According to ML-r2SCAN+rVV10, amorphous Sn0.66Al0.19Si0.15Ox (remark: a learned potential made the glass) has a volumetric mass density of 5.45 g cm⁻³.
At the ML-r2SCAN+rVV10 level, C6H14ClNO (P21) shows an effective mass of electrons of 2.32 m₀.
At the ML-r2SCAN level, NdOF (P4/nmm) shows a formation energy of -3.89 eV atom⁻¹.
At the ML-r2SCAN level, Ba2CuPdZn6 (Fm-3m, #225) shows a formation energy of -0.24 eV atom⁻¹.
According to ML-r2SCAN+rVV10, Cu2FeSiSe4 (I-42m) has an average linear thermal expansion coefficient at room temperature of 8.2 ×10⁻⁶ K⁻¹.
According to ML-r2SCAN+rVV10, amorphous Sn0.43Hf0.25Ga0.2Ge0.12Ox (remark: a learned potential made the glass) has a ΔE_f of -2.27 eV atom⁻¹.
According to ML-HSE06, CsF4Mn (P4/n, #85) has an optical permittivity ε_opt of 2.43.
At the ML-r2SCAN level, CrGe3Pd12 (P4/mmm, #123) shows a formation energy of -0.30 eV atom⁻¹.
According to ML-r2SCAN, Au2Fe3Sc2 (C2/m, #12) has an estimated electronic band gap of 0.00 eV.
At the ML-r2SCAN+rVV10 with HSE06 band edges level, the cubic YMg (100)/rhombohedral RbErS2 (0001) contact (remark: this method failed a lab check; 4f levels left out) shows a Schottky barrier height for electrons of 2.87 eV.
At the ML-DD-RSH-CAM with spin-orbit coupling level, Nb3O8Rb (P21/m, #11) shows an estimated electronic band gap of 6.19 eV.
At the ML-r2SCAN+rVV10 level, Ge3Mo2O12 (C2/c, #15) shows an estimated electronic band gap of 2.46 eV.
At the ML-r2SCAN+rVV10 level, Cs3K3SnMoSe6 (P21/c) shows an effective mass of electrons of 7.2 m₀.
According to ML-r2SCAN, the Ir3Ag/a-HfO2 interface (remark: a learned potential made the glass; this method failed a lab check) has an effective work function of the metal on the dielectric of 4.35 eV.
At the ML-r2SCAN+U level, Ti and Nb on each other's sites in Ti3Nb2O7 (Cmc21) (charge: 0) shows a formation energy of a close antisite pair of 0.11 eV.
According to ML-HSE06, F2LiO8Si2Y3 (C2/c, #15) has an optical permittivity ε_opt of 3.01.
At the ML-r2SCAN+rVV10 level, the interface between NiAl (110) and YF3 (010) (β-YF3 structure) (remark: this method failed a lab check) shows an ideal work of separation (W_sep) of 0.35 J/m^2.
According to ML-HSE06, amorphous silicon tantalum magnesium oxynitride (Si0.69Ta0.22Mg0.09O1.444N0.384) (remark: a learned potential made the glass) has an estimated bandgap with tail states of 3.70 eV.
According to ML-r2SCAN with HSE06 band edges, N_O in zinc metagermanate (R-3, #148) (remark: further charges may be stable) has an ε(0/+1) − E_v of 1.16 eV.
At the ML-r2SCAN+rVV10 level, I4/mmm HfH2(101) on Pna21 BiInO3(100) (remark: this method failed a lab check) shows a separation work of 2.43 J/m^2.
At the ML-r2SCAN level, the Pt3Pb/GaSb (110) contact shows an interfacial energy per unit area (γ_int) of -0.70 J/m^2.
At the ML-r2SCAN level, C and Te on each other's sites in C7CoPt9Te3 (Pbam, #55) (charge: 0) shows a formation energy of a close antisite pair of 4.31 eV.
According to ML-r2SCAN+rVV10 with HSE06 band edges, a cubic LiF (100)/orthorhombic Ca2SnO4 (101) stack has a valence-band edge of the film above that of the substrate of -3.05 eV.
According to ML-r2SCAN+U+rVV10, Cl6Cs3Tb (R-3c, #167) (T/K = 300) has a k_L (no isotope scattering) of 0.40 W/(m K).
At the ML-r2SCAN level, v_Al× in AlNTi2 (R3m, #160) (μ_Al at the Al-rich limit) shows an E_form of 3.19 eV.
According to ML-r2SCAN, InRh4Y5 (P4/mmm, #123) has a free-carrier plasma frequency of 3.98 eV.
According to ML-r2SCAN+rVV10, P and Be on each other's sites in beryllium diphosphide (C2/c, #15) (charge: 0) has a formation energy of a close antisite pair of 2.99 eV.
At the ML-r2SCAN+rVV10 level, amorphous Ge36Te41Se23 (remark: a learned potential made the glass) shows a ΔE_f of -0.03 eV atom⁻¹.
According to ML-HSE06, Al3C2N4O6Ti9 (C2/m, #12) has an estimated electronic band gap of 0.00 eV.
At the ML-r2SCAN level, the (20-1) C4Nb4Se2TeY4 surface (P2/m, #10) shows a surface energy of 1.02 J/m^2.
At the ML-r2SCAN+rVV10 with HSE06 band edges level, a trigonal SnSe2 (0001)/tetragonal Ca4P2O (110) stack shows a valence-band edge of the film above that of the substrate of -0.92 eV.
At the ML-r2SCAN level, In2Os5Sn3Zr10 (P4/mmm, #123) shows a free-carrier plasma frequency of 2.63 eV.